Estimates, from a fitted model

Each compound, then its ML-estimated melting temperature [K]
SeF<sub>4</sub>: 250
Pb2Ni: 800
As<sub>2</sub>MoS (C2/m, #12): 1400
Fe0.2046Os0.8184Sb: 1600
SrNi: 1000
CdCu<sub>10</sub>Ge<sub>2</sub>S<sub>10</sub>: 1200
Ge2HBr9: 270
K<sub>0.5</sub>Cs<sub>0.5</sub>Cl: 920
WSeBr4: 520
SOF<sub>2</sub>: 160
Yb3Ru5O12: 1800
Eu<sub>3</sub>MnYS<sub>6</sub>: 1800
FeW<sub>2</sub>: 2300
Zr<sub>7</sub>P<sub>4</sub>: 2400
YbBiO<sub>3</sub>: 1900
FeMn<sub>2</sub>: 1500
I4Zr: 710
NaCsNBr (Pnma): 650
Cs<sub>0.8</sub>Rb<sub>1.2</sub> (Im-3m, #229): 330
Mn<sub>2</sub>ZrSe<sub>6</sub>: 1300
MgMnRh<sub>2</sub>: 1800
LiEuO2: 1900
NH4HI2: 480
CuClF: 720